Estimated by a model fitted to DFT

estimated r2SCAN+rVV10 predicts that antifluorite Ir₂P(100) on a cubic GaP(110) substrate (remark: this method failed a lab check: work of separation) has an ideal work of separation (W_sep) of 4.17 J/m².
estimated r2SCAN+rVV10 predicts that cubic HfB₁₂(110) on a cubic NbRuSb(110) substrate (remark: this method failed a lab check: work of separation) has an ideal work of separation (W_sep) of 3.58 J/m².
estimated r2SCAN+rVV10 predicts that Cu(001) on RuSi(110) (caesium chloride structure) (remark: this method has passed no lab check, and failed one on pairs that react) has a separation work of 3.18 J/m².
estimated r2SCAN+rVV10 predicts that wurtzite-derived Zn₂PN₃(100) on a cubic K₂Pt(110) substrate has an ideal work of separation (W_sep) of 0.99 J/m².
estimated r2SCAN+rVV10 gives hexagonal Ta₂AlC(0001) on a hexagonal Zr₅Ge₃(10-10) substrate an ideal work of separation (W_sep) of 4.55 J/m².
estimated r2SCAN+rVV10 gives R-3c InF3(10-14) on I4/mcm Ba3SiO5(112) an ideal work of separation (W_sep) of 1.17 J/m².
estimated r2SCAN+rVV10 gives rhombohedral MnTiO₃(01-12) on a cubic Li₂S(110) substrate an ideal work of separation (W_sep) of 0.85 J/m².
estimated r2SCAN+rVV10 predicts that Pm-3m VTc(111) on Fd-3m Si(111) (remark: this method failed a lab check: work of separation) has an ideal work of separation (W_sep) of 4.63 J/m².
estimated r2SCAN+rVV10 gives hexagonal Ti₂GaC(0001) on an orthorhombic SnS(100) substrate (remark: this method failed a lab check: work of separation) an ideal work of separation (W_sep) of 3.3 J/m².
estimated r2SCAN+rVV10 predicts that P63/mmc Nd(0001) on Pm-3n Nb3Au(111) has an ideal work of separation (W_sep) of 3.02 J/m².
estimated r2SCAN+rVV10 gives hexagonal YB₂(10-11) on a tetragonal NbTe₄(100) substrate an ideal work of separation (W_sep) of 1.38 J/m².
estimated r2SCAN+rVV10 gives P42/mnm Ti2N(111) on P4/nmm BiOF(001) (remark: this method failed a lab check: work of separation) an ideal work of separation (W_sep) of 2.37 J/m².
estimated r2SCAN+rVV10 gives P4/mbm Ta3B2(100) on Fm-3m LiF(100) (remark: this method failed a lab check: work of separation) an ideal work of separation (W_sep) of 0.75 J/m².
estimated r2SCAN+rVV10 predicts that tetragonal Zr₂Si(001) on a tetragonal Ir₃Si(101) substrate has an ideal work of separation (W_sep) of 5.27 J/m².
estimated r2SCAN+rVV10 predicts that bcc Ra(110) on a tetragonal SnO(001) substrate (remark: this method failed a lab check: work of separation) has an ideal work of separation (W_sep) of 0.53 J/m².
estimated r2SCAN+rVV10 gives P63/mmc Ti2GaC(0001) on R-3m NaScO2(0001) (remark: this method failed a lab check: work of separation) an ideal work of separation (W_sep) of 0.73 J/m².